# Output of a DFT surrogate for real and hypothetical materials

ML-r²SCAN+rVV10 run on Hg3Zn2SSe4 [P1], (322) surface finished: surface energy = 0.4 J/m²
ML-HSE06 run on Ag2In2TeS3 [C2], S_In (remark: further charges may be stable) finished: transition level above valence band (0/-1) = 0.7 eV
ML-r²SCAN+rVV10 with HSE06 band edges run on P6_3/mmc WSe2 (0001)/I4mm BaSrTi2O6 (110) [perovskite (100)] junction finished: valence offset (film less substrate) = 1.8 eV
ML-HSE06 run on Cs2ThAt6 [Fm-3m] finished: electronic permittivity = 4.1